{"formula": "Al₁₀Be₆Cu₁₁Pd₂Rh₅", "sg": "#123", "xc": "ML-PBEsol", "lead of parallel spins over the best other order [meV per magnetic atom]": -1}
{"formula": "AgNiIrFeO4", "sg": "P2/c", "xc": "ML-r²SCAN+U", "lead of parallel spins over the best other order [meV per magnetic atom]": -60}
{"formula": "Nb2CrGePtO10", "sg": "P-421m", "xc": "ML-r²SCAN", "lead of parallel spins over the best other order [meV per magnetic atom]": -8}
{"formula": "BaIrO₉Sr₂Ti₂", "sg": "#10", "xc": "ML-HSE06", "lead of parallel spins over the best other order [meV per magnetic atom]": -3}
{"formula": "K8Os3TaNb4O24", "sg": "P4/mmm", "xc": "ML-r²SCAN", "lead of parallel spins over the best other order [meV per magnetic atom]": -183}
{"formula": "AcCoNp", "sg": "#131", "xc": "ML-r²SCAN", "lead of parallel spins over the best other order [meV per magnetic atom]": -20}
{"formula": "FeKTe2", "sg": "P3m1", "xc": "ML-r²SCAN", "lead of parallel spins over the best other order [meV per magnetic atom]": -275}
{"formula": "Fe₂Si₃Ti₃", "sg": "#63", "xc": "ML-r²SCAN", "lead of parallel spins over the best other order [meV per magnetic atom]": -14}